The following values are all machine-learning estimates of the named functional's results, rather than calculations or measurements. Some random noise has been added.

Surrogate HSE06 neutral-state binding energy for the nearest-neighbour configuration of one Co atom in place of a host Si atom and O occupying one Ge site in SiGe (F-43m): 1.6 eV.
The surrogate r2SCAN data give the film-substrate work of separation (including relaxation, with the impurity remaining on the surface where it is more stable) for the Au(111)/Nb2O5(111) (B-type pentoxide structure) interface with 5.0 atoms of S per square nanometre (remark: not checked against measurements) as 0.1 J/m².
Q: What is the surrogate HSE06 defect-pair binding energy for the Ni_Ge substitutional defect in the first coordination shell of Al occupying one Si site in SiGe (remark: all defects neutral)? A: about 0.1 eV.
Evaluating the work of separation after relaxation for the Li(110)-on-B-ended aluminium diboride-type TiB2(0001) interface carrying S at a coverage of 0.89 ML (remark: this method has passed no lab check, and failed one on pairs that react) with surrogate r2SCAN+rVV10 gives 1.4 J/m2.
Applied to F at an interstitial site at the interface of Mo3Ge on Ge(001) (remark: an idealized interface), surrogate r2SCAN gives the interfacial segregation energy as -1.4 eV.
Q: What is the surrogate HSE06 pairing energy (isolated neutral defects minus neutral pair, positive if bound) for SiGe (F-43m) containing the O_i defect and Mn at a site normally held by Ge as nearest neighbours? A: 0.87 eV.
Modelling one H atom in an interstitial position added to a vacancy decorated with three C on adjacent substitutional sites in silicon with surrogate HSE06, one finds that the capture energy (drop in energy on adding one neutral interstitial to the neutral cluster) is about 3.0 eV.
For a defect pair in SiGe, ordered as zinc blende (the real alloy is random) with an interstitial W atom next to Ca on the Ge sublattice, the pair binding energy (energy of the isolated neutral defects minus that of the neutral pair) at the surrogate HSE06 level of theory is 1.8 eV.
The surrogate HSE06 functional places the pair binding energy (energy of the isolated neutral defects minus that of the neutral pair) for the 1NN complex of a single Mg atom replacing W with the O_S substitutional defect in monolayer WS2 at 0.79 eV.
The predicted best-site segregation energy (interface minus semiconductor interior) for ScGa3 on Si(110) with a single Sn atom replacing Si at the interface (remark: an idealized interface), using surrogate r2SCAN, is -0.42 eV.
The surrogate r2SCAN+rVV10 relaxed work of adhesion for Al(111) deposited over Mn at 5.7 atoms per nm² on β-silicon nitride-type Si3N4(10-10) (remark: this method failed its lab check) is about 3.1 J/m².
The pair binding energy obtained with surrogate HSE06 for the nearest-neighbour pair of the O-on-Ge substitution and a single Pd interstitial in SiGe (F-43m) (remark: all defects neutral) is 2.0 eV.
Turning to a single As atom replacing Cd next to Li at an interstitial site in CdTe, the surrogate HSE06 complex binding energy (sum of the two neutral formation energies minus that of the neutral pair) amounts to 1.0 eV.
If surrogate HSE06 is used for one O atom in an interstitial position and an interstitial S atom on neighbouring sites in germanium, the resulting complex binding energy (sum of the two neutral formation energies minus that of the neutral pair) is about 0.6 eV.
The surrogate HSE06 data give the cluster binding energy (isolated neutral vacancy and dopants minus the neutral cluster) for a vacancy decorated with one C and two Si on adjacent substitutional sites in germanium as -0.1 eV.
The predicted interface segregation energy (lowest-energy interface site minus semiconductor bulk site) for substitutional As on the Si site at the buried interface of Ta-covered Si(110) (remark: an idealized interface), using surrogate r2SCAN, is about -1.0 eV.
Here the defect-pair binding energy for interstitial Pt next to the Se-on-Si substitution in SiGe, ordered as zinc blende (the real alloy is random) (remark: all defects neutral) is given by surrogate HSE06 as about 1.2 eV.
